{"formula": "Ca12YGa9Rh4", "sg": "P-3m1", "xc": "ML-r2SCAN", "minimum Drude plasma frequency over polarization directions [eV]": 2.33}
{"formula": "Pd4Ru3Sb", "sg": "I4/mmm", "xc": "ML-r2SCAN", "minimum Drude plasma frequency over polarization directions [eV]": 3.24}
{"formula": "Be12In2CuAg3", "sg": "Fd-3m", "xc": "ML-r2SCAN", "minimum Drude plasma frequency over polarization directions [eV]": 3.69}
{"formula": "rhombohedral Zr₃NbV₈", "sg": "R3m", "xc": "ML-r2SCAN", "minimum Drude plasma frequency over polarization directions [eV]": 2.39}
{"formula": "tetragonal CaYAl₆", "sg": "P4/mmm", "xc": "ML-r2SCAN", "minimum Drude plasma frequency over polarization directions [eV]": 5.36}
{"formula": "trigonal Sr₃Y₆Ge₂Si", "sg": "P-3m1", "xc": "ML-r2SCAN", "minimum Drude plasma frequency over polarization directions [eV]": 1.29}
{"formula": "orthorhombic LaNi₄Ga", "sg": "Cmmm", "xc": "ML-r2SCAN", "minimum Drude plasma frequency over polarization directions [eV]": 3.13}
{"formula": "Sc2NiC2", "sg": "P63/mmc", "xc": "ML-r2SCAN", "minimum Drude plasma frequency over polarization directions [eV]": 1.87}
{"formula": "orthorhombic Fe₇Co₅Ni₅Ir₇", "sg": "Cmmm", "xc": "ML-r2SCAN", "minimum Drude plasma frequency over polarization directions [eV]": 3.82}
{"formula": "monoclinic Cu₅Pt₂Au₄", "sg": "C2/m", "xc": "ML-r2SCAN", "minimum Drude plasma frequency over polarization directions [eV]": 5.47}
{"formula": "Ba2Al2Ga3Cu3Pd4", "sg": "P2", "xc": "ML-r2SCAN", "minimum Drude plasma frequency over polarization directions [eV]": 2.69}
{"formula": "monoclinic Al₅Au₄Sn₂", "sg": "P2/m", "xc": "ML-r2SCAN", "minimum Drude plasma frequency over polarization directions [eV]": 4.47}
{"formula": "tetragonal NdZnAl₃", "sg": "I4mm", "xc": "ML-r2SCAN", "minimum Drude plasma frequency over polarization directions [eV]": 3.28}
{"formula": "tetragonal LiPd₂Ga", "sg": "I4/mmm", "xc": "ML-r2SCAN", "minimum Drude plasma frequency over polarization directions [eV]": 5.85}
{"formula": "cubic Au₆In₅Ga", "sg": "F-43m", "xc": "ML-r2SCAN", "minimum Drude plasma frequency over polarization directions [eV]": 7.19}
{"formula": "monoclinic Hf₂TaSe₆", "sg": "C2/m", "xc": "ML-r²SCAN+rVV10", "minimum Drude plasma frequency over polarization directions [eV]": 0.84}
{"formula": "trigonal CaPd₈Sn₃", "sg": "P3m1", "xc": "ML-r2SCAN", "minimum Drude plasma frequency over polarization directions [eV]": 3.08}
{"formula": "orthorhombic LaYSr₃", "sg": "Cmcm", "xc": "ML-r2SCAN", "minimum Drude plasma frequency over polarization directions [eV]": 1.43}
{"formula": "monoclinic Sc₆SiS₅", "sg": "C2/m", "xc": "ML-r²SCAN+rVV10", "minimum Drude plasma frequency over polarization directions [eV]": 4.56}
{"formula": "tetragonal Y₂Ni₃ZnGa₄", "sg": "P-4m2", "xc": "ML-r2SCAN", "minimum Drude plasma frequency over polarization directions [eV]": 3.39}
{"formula": "AuZr2SiP4", "sg": "Fmm2", "xc": "ML-r2SCAN", "minimum Drude plasma frequency over polarization directions [eV]": 2.09}
{"formula": "orthorhombic Sn₂RhCu", "sg": "Amm2", "xc": "ML-r2SCAN", "minimum Drude plasma frequency over polarization directions [eV]": 4.21}
{"formula": "V2Ni3Ga2", "sg": "R-3m", "xc": "ML-r2SCAN", "minimum Drude plasma frequency over polarization directions [eV]": 2.07}
{"formula": "hexagonal CaAgBa", "sg": "P-6m2", "xc": "ML-r2SCAN", "minimum Drude plasma frequency over polarization directions [eV]": 2.80}